Machine-learning estimates for known or invented materials (not first-principles results):

K2CrAs2 (Ibam), (170) surface
functional: ML-r2SCAN+rVV10
E_vac − E_F: 2.38 eV

ScMg2Au (Cmcm), (001) surface
functional: ML-r2SCAN
E_vac − E_F: 3.46 eV

TiRuRhGa (F-43m), (111) surface
functional: ML-r2SCAN
E_vac − E_F: 4.03 eV

Tb12Si3Te8As11 (R-3m), (10-17) surface
functional: ML-r2SCAN
E_vac − E_F: 4.54 eV